Neural-network predictions for possibly hypothetical materials (not calculations).

Calculations on CuCa2F6 (P42/mnm) with ML-HSE06 hybrid DFT yield an electronic permittivity of 2.1. Calculations on the P-3m1 NiTe2(0001)/P6_3/mmc SrIn2P2(0001) interface, fit 2 with ML-r²SCAN+rVV10 with HSE06 band edges (remark: this method failed a lab check) yield an electron barrier of 0.8 eV. With ML-r²SCAN+U, we obtain for Li4Y2FeCoO8 (I-42m, #121) a mean electron mass of 9 m_e. Calculations on Rb3Sc2CdCl9 (P-3m1, #164) with ML-HSE06 hybrid DFT yield a predicted band gap of 0.0 eV. With ML-r2SCAN meta-GGA, we obtain for HfMo2 on Ga2AsSb(110) an interface energy of 0.5 J/m². With ML-r2SCAN meta-GGA, we obtain for the (10-1) face of HoCuGe2 (P2_1/m, #11) a work function of 3.8 eV. Calculations on SrY4O7 (Pnma, #62) with ML-r2SCAN meta-GGA yield a shear modulus of 60 GPa. With ML-r2SCAN meta-GGA, we obtain for Ca3TiTl2CuBi3O17 (P-1, #2) a hole mass of 7 m_e. Calculations on the point defect H_{i} in Mg2C3 (Pnnm, #58) (at the chemical potential limit most favorable to the defect) with ML-r²SCAN with HSE06 band edges (remark: further charges may be stable) yield a formation energy with Fermi level in mid gap of 1.6 eV. With ML-HSE06+SOC, we obtain for Zn0.9375Mg0.0625Te/Al0.4375Ga0.5625As0.3125Sb0.6875 on a (001) GaSb substrate (remark: this method failed a lab check) an electron barrier from the first layer into the second of -0.5 eV. Calculations on TaPd4Nb (C2/m, #12) with ML-r2SCAN meta-GGA yield a plasma frequency of 4.8 eV. With ML-r2SCAN meta-GGA, we obtain for TiBe8N6 (P6_3/mmc, #194) a hole mass of 1.5 m_e. Calculations on BaTiO3/LaAlO3 on a (001) SrTiO3 substrate with an ML model of a dielectric-dependent hybrid+SOC (remark: this method failed a lab check) yield an electron barrier from the first layer into the second of 2.0 eV. With ML-HSE06+SOC, we obtain for Al0.25Ga0.75Sb/Cd0.375Mg0.625S0.4375Se0.5625 on a (001) InAs substrate (remark: this method failed a lab check) an electron barrier from the first layer into the second of -0.4 eV. Calculations on β-Pd2As with ML-r2SCAN meta-GGA yield a bulk modulus of 149 GPa. Calculations on GaAs0.1875P0.8125/In0.5625Al0.4375As on GaAs(001) with ML-HSE06+SOC (remark: this method failed a lab check) yield an electron barrier from the first layer into the second of -0.1 eV. With ML-r²SCAN+rVV10, we obtain for Ti3Br7Cl (Cm, #8) a mean electron mass of 5 m_e. Calculations on amorphous 34.2Bi2O3·47SiO2·18.8TeO2 with ML-r²SCAN+rVV10 (remark: a learned potential made the glass) yield a density of 6.3 g/cm³. With ML-r²SCAN+D4, we obtain for As3SbTe6 (Cm) a shear modulus of 17 GPa. With ML-HSE06+SOC, we obtain for InAs/Si0.59375Ge0.40625 on a (110) GaAs0.8125Sb0.1875 substrate (remark: this method failed a lab check) a hole barrier from the first layer into the second of 0.1 eV. Calculations on RbBa3Li2Np3F24 (R3, #146) with ML-HSE06 hybrid DFT yield a predicted band gap of 3.2 eV. Calculations on BaSiTeO6 (P312, #149) with ML-r2SCAN meta-GGA yield a mean lattice thermal conductivity with one isotope of each element at 300 K by the Boltzmann equation in r2SCAN of 9 W/(m K). With ML-r2SCAN meta-GGA, we obtain for AgInMoSe3 (Immm, #71) a plasma frequency of 1.5 eV. With ML-r²SCAN with hybrid band edges, we obtain for a 1L-WS2 channel with a Sr0.6Si0.4O1.02N0.25 dielectric (remark: a learned potential made the glass; this method failed a lab check) an electron barrier of 2.8 eV. Calculations on Ba2Ca5Mg2Zn4Sn3Au22 (R3m) with ML-r²SCAN, quasi-harmonic to first order yield a mean linear thermal expansion at 300 K by r2SCAN of 18 10⁻⁶/K. Calculations on the Pd(001)/Zr-terminated orthorhombic perovskite-type CaZrO3(010) interface with ML-r²SCAN+rVV10 (remark: this method failed a lab check) yield a work of separation of 1.5 J/m². Calculations on Ce(111) on Ti2N(110) (anti-rutile structure) with ML-r²SCAN+rVV10 (remark: this method failed a lab check) yield a work of separation of 2.9 J/m². Calculations on BeNiO2 (C2/m) with ML-r²SCAN+U and HSE06 yield an electronic permittivity of 3.9. With ML-r²SCAN with HSE06's shift, we obtain for a-Si0.52Sc0.48O0.917N0.562 (remark: a learned potential made the glass; this method failed a lab check) a predicted Tauc gap of 4.4 eV. With ML-r2SCAN meta-GGA, we obtain for Ta2Mn3AlCo3Pt3 (P1) a shear modulus of 81 GPa. With ML-r2SCAN meta-GGA, we obtain for BaTaAsS4 (Pmn2_1, #31) a mean linear thermal expansion at 300 K of 15 ppm/K. With ML-HSE06 hybrid DFT, we obtain for amorphous Ge30Ga20Te50 (remark: a learned potential made the glass) a predicted gap without tail states of 1.5 eV.